ML estimates for possibly hypothetical materials (not calculations):

[ML-r²SCAN] amorphous SiO2/HfO2 with an oxide layer of 50% Ba and 50% W (remark: a learned potential made the glass; this method failed a lab check; the HfO2 is largely crystalline): threshold voltage shift = -0.815 V
[ML-r2SCAN+rVV10 with HSE06 band edges] Pb(001) in contact with ZnWO4(010) (wolframite type): n-type barrier height = 0.48 eV
[ML-r2SCAN+rVV10 with HSE06 band edges] AlInN2(110) [wurtzite (10-10)]/AlGa3N4(010) [wurtzite (11-20)]: valence band lineup (AlInN2 measured from AlGa3N4) = 0.03 eV
[ML-r²SCAN] Si9Sc in Pmmn: estimated bandgap = 0.00 eV
[ML-r2SCAN+rVV10] TiAl(101) in contact with PdCoO2(01−12) (delafossite type) (remark: this method failed a lab check): work of separation W_sep = 3.71 J m⁻²
[ML-r2SCAN+rVV10 with HSE06 band edges] La5AgSe8 in I-4, Cl on Se's site (remark: further charges may be stable): (+1/0) defect level above the top of the valence band = 2.04 eV
[ML-r²SCAN] amorphous SiO2/HfO2 with an oxide layer of 50% Li and 50% La, at 3.6×10¹⁴ cations/cm² (remark: a learned potential made the glass; this method failed a lab check; the HfO2 is largely crystalline): threshold voltage shift = -0.775 V
[ML-r2SCAN+rVV10] Fe(110) in contact with Pt2Si(112) (ThH2 type) (remark: this method failed a lab check): work of separation W_sep = 4.06 J m⁻²
[ML-r2SCAN+rVV10] BeAgSb in F-43m, no. 216, (100)-oriented surface: work function Φ = 4.44 eV
[ML-r2SCAN+rVV10] RaAs4Se7 in P-3m1, no. 164, (10-14)-oriented surface, from the bulk band edges: ionization potential = 4.74 eV
[ML-r²SCAN] TlLa3N in Pm-3m, no. 221: plasma frequency = 3.16 eV
[ML-r²SCAN] CuZn9Ca7SO19 in P21/c, no. 14, (100)-oriented surface: ionization potential = 4.83 eV
[ML-r2SCAN+rVV10] KMgH3(110) deposited on TiGe2(010) (remark: this method failed a lab check): work of separation W_sep = 1.36 J m⁻²
[ML-r²SCAN] Pd2K4GeSi9S24 in P4/n, no. 85, temperature: 300: direction-averaged phonon thermal conductivity of the isotopically pure crystal at room temperature from the Boltzmann transport equation with r2SCAN = 0.60 W/mK
[ML-r²SCAN] Mg2Al in Cmcm, no. 63, (010)-oriented surface: surface energy = 0.77 J m⁻²
[ML-r2SCAN+rVV10] La2Ho4Mg3Po12 in P21, (100) surface (remark: 4f levels left out): ionization potential = 4.98 eV
[ML-r2SCAN+rVV10] Sn(100)/1L GeSe: unrelaxed W_sep = 0.52 J m⁻²
[ML-r2SCAN+rVV10] P2/c ZnWO4(010) on I4/mmm Ca4As2O(101) (remark: this method failed a lab check): work of separation W_sep = 1.15 J m⁻²
[ML-HSE] AlGa2Se2S2 in R-3m, no. 166: estimated bandgap = 2.52 eV
[ML-r2SCAN+rVV10] AuCs5I4 in I4/m, no. 87: bulk modulus B = 12.5 GPa
[ML-r²SCAN] LiSiNi2Ru3Se2 in P4/nmm, no. 129: G-modulus = 47.3 GPa
[ML-r2SCAN with HSE06's shift] a-Al0.12Te0.19Se0.57S0.12 (remark: a learned potential made the glass; this method failed a lab check): estimated band gap energy by the Tauc method = 1.04 eV
[ML-r2SCAN+rVV10] Cs2SrMg2S4 in C2/m: electron effective mass = 0.44 m_0
[ML-r2SCAN with HSE06's shift] a-Ge0.2Sb0.59Se0.21 (remark: a learned potential made the glass; this method failed a lab check): estimated band gap energy by the Tauc method = 0.27 eV